Surrogate-model predictions for materials that may not exist (not calculations).

With ML-r²SCAN, we obtain for Y₃Rh₂Mn (space group No. 123) an average speed of sound of 2.5 km/s.
With ML-r2SCAN+rVV10, we obtain for Ag₂LaGaSe₄ (space group No. 2) an electron m* (∥ c) of 0.28 m_0.
Calculations on Sr₂MgSc₉ (space group No. 25) with ML-r²SCAN yield an optical reflectivity R at 450 nm of 52 %.
With ML-r²SCAN, we obtain for La2SiO4(CO3) (space group R3c) a sum of IR intensities of 9839 km/mol.